Machine-learning estimates, not calculations

Task: estimate the surrogate r²SCAN result for zinc-vacancy-assisted migration of zinc-site molybdenum in zinc telluride (q = 0).
Answer: migration barrier 1.65 eV

Q: What does ML-predicted HSE06 give for a pair made of an oxygen atom occupying a nitrogen lattice site and interstitial chromium in aluminium nitride (remark: shallow levels aren't counted)?
A: The (2+/+) thermodynamic transition level above the valence band edge is 2.84 eV.

Q: What does ML-HSE06 give for a pair made of a fluorine vacancy and interstitial lithium in fluorite calcium difluoride?
A: The pair binding energy (positive = bound) for neutral pair from neutral constituents is 2.46 eV.

Q: What does estimated HSE06 give for In on Hf's site next to Mg on Hf's site in HfO2 (Pca21)?
A: The pair binding energy (positive = bound) for (In_{Hf}–Mg_{Hf})[-] from In_{Hf}[-] + Mg_{Hf}[0] is 0.6 eV.